ML-DD-RSH-CAM gives a S-on-Ba antisite defect in Ba₄Al₂Te₂S₅ [P4/mbm] (remark: further charges may be stable) a (0/1-) defect level above the top of the valence band of 1.47 eV.
ML-hybrid DFT (HSE06) gives substitutional Sn on the As site in CaBe₂As₂ [P3̄m1] (remark: further charges may be stable) a (0/1-) defect level above the top of the valence band of 0.29 eV.
ML-hybrid DFT (HSE06) gives Al₂TaSbO₈ [Imm2] an estimated band gap of 4.09 eV.
an ML model of a dielectric-dependent hybrid + spin-orbit coupling gives the AgTaₓNb₁₋ₓO₃ (x = 0.75)/LaGaₓIn₁₋ₓO₃ (x = 0.75) interface on a (001) BaTiO₃ substrate (remark: this method failed a lab check) a valence band discontinuity ΔEv (positive if higher in AgTa₀.₇₅Nb₀.₂₅O₃) of 0.69 eV.